* rhombohedral Zr7GeO8Se8 [R3, rhombohedral]: ML-r2SCAN+U, with HSE06's ε∞ low-frequency dielectric constant 20.4
* (211) tetragonal CaRu2Ge2 surface [P4/mbm, tetragonal]: ML-r2SCAN WF 3.95 eV
* monoclinic Rb2Sc2B2TeO10 [P21/c, monoclinic], neutral missing Te atom, Te-rich conditions: ML-r2SCAN formation energy E_f 9.76 eV
* (100) monoclinic H2PdPb2I6F6 surface [P21/c, monoclinic], from the bulk band edges: ML-HSE06 VBM depth below vacuum 6.44 eV
* trigonal In2MoOs3 [P-3m1, trigonal]: ML-r2SCAN+rVV10 formation energy from the elements 0.22 eV per atom
* orthorhombic Mg4ScS5 [Immm, orthorhombic]: ML-r2SCAN (remark: without LO-TO splitting) highest phonon wavenumber at q = 0 (without LO–TO splitting) 351 1/cm
* orthorhombic K2PdBrF3 [Amm2, orthorhombic], at T = 300 K: ML-r2SCAN+rVV10 κ_L (isotopically pure) 1.26 W/(m K)
* (Tb,Ga)O_x-inserted amorphous SiO2/HfO2 (inserted cations: 75% Tb, 25% Ga): ML-r2SCAN (remark: a learned potential made the glass; this method failed a lab check; the HfO2 is largely crystalline) threshold-voltage change (ΔV_TH) -0.321 V